Machine-learning estimates, not calculations

Formula	Space group	System	Functional	Remark	-2/-3 thermodynamic level (from VBM) [eV]
monoclinic HfO2	P21/c	nearest-neighbor pair of a silicon atom occupying a hafnium site and substitutional scandium on the hafnium sublattice	ML-estimated HSE06	shallow levels aren't counted	5.25